Task: estimate the ML-r2SCAN result for Ca2Mo3O8(10-1) (#12).
Answer: VBM depth below vacuum 4.40 eV

Q: What does ML-r²SCAN+rVV10 give for the (001) surface of CH5PO3N2 (P-1)?
A: The VBM depth below vacuum is 6.48 eV.

Q: What does ML-r²SCAN+rVV10 give for NaYIn2Br6(10-17) (#146)?
A: The VBM depth below vacuum is 6.11 eV.

Q: What does ML-r2SCAN give for Sr2ScTa3O11(001) (#71)?
A: The VBM depth below vacuum is 6.67 eV.

Q: What does ML-r2SCAN give for ordered Sr0.5Ca0.5H2(100) (#2)?
A: The VBM depth below vacuum is 5.05 eV.

Q: What does ML-r2SCAN give for CuSbTe2(110) (#122)?
A: The VBM depth below vacuum is 4.67 eV.

Q: What does ML-r²SCAN+D4 give for Fr3H10C9N2Cl2(01-1) (#2)?
A: The VBM depth below vacuum is 4.88 eV.

Task: estimate the ML-r2SCAN result for the (001) surface of SnBi2O5 (Pbcn).
Answer: VBM depth below vacuum 5.31 eV

Task: estimate the ML-r2SCAN result for Y2PF3(101) (#132).
Answer: VBM depth below vacuum 4.30 eV

Q: What does ML-r²SCAN+rVV10 give for CsZnInP2(111) (#119)?
A: The VBM depth below vacuum is 3.58 eV.

Q: What does ML-r2SCAN give for BaAuPuTe3(311) (#63)?
A: The VBM depth below vacuum is 4.26 eV.

Task: estimate the ML-r2SCAN result for NH4CsBr2(112) (#141).
Answer: VBM depth below vacuum 6.10 eV

Task: estimate the ML-r2SCAN result for NaAg3Cl4(001) (#121).
Answer: VBM depth below vacuum 6.46 eV

Task: estimate the ML-r²SCAN+rVV10 result for Mg6TeSe2S3(10-1) (#13).
Answer: VBM depth below vacuum 5.13 eV

Task: estimate the ML-r2SCAN result for CsSiTe3(10-11) (#148).
Answer: VBM depth below vacuum 4.40 eV

Task: estimate the ML-r²SCAN+rVV10 result for TlYMnSe3(100) (#63).
Answer: VBM depth below vacuum 5.21 eV